Estimates for ideal, clean interfaces

titanium monoxide (20$\bar{1}$) (C2/m)/KHoS$_{2}$(10$\bar{1}$4) (R$\bar{3}$m)
functional: ML-predicted r2SCAN+rVV10
remark: this method failed a lab check: work of separation
work of separation: 1.23 J/m²

rhodium silicide (111) (P2$_{1}$3)/tungsten diselenide (0001) (P6$_{3}$/mmc)
functional: ML-predicted r2SCAN+rVV10
remark: this method failed a lab check: work of separation
work of separation: 1.1 J/m²

ditantalum nitride (0001) (P$\bar{3}$1m)/rhenium(10$\bar{1}$1) (P6$_{3}$/mmc)
functional: ML-predicted r2SCAN+rVV10
work of separation: 6.6 J/m²

neodymium monoselenide (100) (Fm$\bar{3}$m)/MgPd(100) (Pm$\bar{3}$m)
functional: ML-predicted r2SCAN+rVV10
work of separation: 1.89 J/m²